These calculated values have been blurred a little, so none is exact

We ran approximate HSE06 on a Ti–P defect pair (Ti$_\text{Mo}$–P$_\text{S}$) in 2H-molybdenum disulfide and found that its E$_{bind}$ (energy released on pairing) for P$_\text{S}$′ + Ti$_\text{Mo}^{×}$ → (P$_\text{S}$–Ti$_\text{Mo}$)′ is -0.03 eV. We ran approximate HSE06 on an Y–F defect pair (Y$_\text{Zr}$–F$_\text{O}$) in ordered Hf$_{0.5}$Zr$_{0.5}$O$_{2}$ [Pc, No. 7] (long-range-ordered alloy) and found that its E$_{bind}$ (energy released on pairing) for neutral defects is 5.31 eV. We ran approximate HSE06 on Zn on In's site next to interstitial F in bixbyite In2O3 [Ia-3] (remark: Zn_In–F_i(+1) can rearrange into a lower defect; Zn_In–F_i can rearrange into a lower defect; the host may rearrange around Zn_In(+1); F_i can rearrange into a lower defect) and found that its E$_{bind}$ (energy released on pairing) for Zn$_\text{In}^{•}$ + F$_\text{i}^{×}$ → (Zn$_\text{In}$–F$_\text{i}$)$^{•}$ is 0.16 eV. When S on N's site next to Ti on Al's site in wurtzite AlN [P63mc] is calculated with approximate HSE06, the E$_{bind}$ (energy released on pairing) for E$_{F}$ = E$_{v}$ + E$_{g}$/2 is -0.47 eV.